Predictions of a model fitted to DFT for materials that may not exist (not simulated directly).

Cu12Pd4S13 (I-43m)
functional: ML-r2SCAN+rVV10
estimated band gap: 0.00 eV

Ta2Ir2InGa (I-42d)
functional: ML-DFT-r2SCAN
shear modulus: 72 GPa

amorphous In56W25Zn13Sn6 oxide
functional: ML-r2SCAN with HSE06's shift
remark: a learned potential made the glass; this method failed a lab check
estimated Tauc gap: 3.43 eV

CaMg3Zn (#11)
functional: ML-DFT-r2SCAN
shear modulus: 17.7 GPa

MgAgIr3 (#11)
functional: ML-DFT-r2SCAN
energy of formation: -0.10 eV per atom

Cu2MgTiO4 (#10), (1 1 -1) surface plane
functional: ML-DFT-r2SCAN
surface energy: 0.82 J/m²

C4H12BrN (P4/nmm)
functional: ML-DFT-HSE06
electronic permittivity: 2.55

trirutile zinc tantalate, point defect W_Ta
functional: ML-DFT-HSE06
remark: further charges may be stable
transition level above valence band (0/-1): 3.69 eV

Li2YCl6 (#14)
functional: ML-r2SCAN+rVV10
mean electron mass: 9.2 electron masses

1L-WSe2 on a Ru(10-10) electrode
functional: ML-r2SCAN+rVV10 with HSE06 band edges
remark: this method failed a lab check
electron barrier: 0.85 eV

La2Zn2Ga (#164)
functional: ML-DFT-r2SCAN
estimated band gap: 0.00 eV

Ba12Pd6Sb (Im-3)
functional: ML-DFT-r2SCAN
shear modulus: 8.8 GPa

P3_121 BeF2(10-11) deposited on F-43m AlP(100)
functional: ML-r2SCAN+rVV10 with HSE06 band edges
valence offset (film less substrate): -6.17 eV

TiNb5C6 (C2/m)
functional: ML-DFT-r2SCAN
bulk modulus: 308 GPa

Ca3RuBr3 (P4332)
functional: ML-r2SCAN+rVV10
energy of formation: -1.47 eV per atom

Mg2LaSbN4 (#7), (0 1 0) surface plane
functional: ML-r2SCAN+rVV10
ionization potential: 4.10 eV